* In9Mg3Sn2(001) slab (Immm): ML-r²SCAN+rVV10 vacuum work function 4.08 eV
* Ag53Sb23Se24 glass: ML-r²SCAN+rVV10 (remark: a learned potential made the glass) formation energy 0.04 eV per atom
* BaC2 (P42/mnm), C vacancy, in the growth that favours it most: ML-r²SCAN with HSE06 band edges (remark: further charges may be stable) defect formation energy with E_F halfway between the VBM and CBM 1.73 eV
* C3Sc4 (I4/mmm): ML-r²SCAN bulk modulus B 124 GPa
* technetium in hexagonal close-packed cobalt at 750 K: ML-r²SCAN intergranular segregation free energy -0.22 eV
* amorphous Mg73P27 oxide: ML-r²SCAN+rVV10 (remark: a learned potential made the glass) mass density 2.98 g/cm^3
* AsMoRh (Pnma): ML-r²SCAN, quasi-harmonic to first order r2SCAN-calculated average linear thermal expansivity at room temperature 8.4 10⁻⁶/K
* 28.2In2O3-37.2GeO2-34.6SiO2 glass (mol%): ML-r²SCAN+rVV10 (remark: a learned potential made the glass) formation energy -2.09 eV per atom